Estimates, from a fitted model

# ML-estimated incompressibility [gigapascals]
Co2Zr2O7 212
Si0.25Mg0.75 50.0
EuAgSn 48.8
Cr2Na2S7 28.0
CaZrP2S8 29.4
VNO (I-42d) 100
Si0.92Al0.08O1.972H0.016 72
Ti2AlC0.4N0.6 160
CeMg7Pt2 63
Re3Cl7O7 12.9
AuIn 80
Ru2O3 275
Sr2BaCu2(BiO4)2 74
VNbCr2O8 118
TaO2I 69
SbO8F3 14.0
NiWN (P63/mmc) 309
SrScGe4N7 157
Fe1.05Te0.9Se0.1 35.6
TbMgAsO 88
Sc2P2Fe2Zn3O5 116
FMgNbO3 128
Li2.96Na0.04P 32.5
Mo5SnMn2 196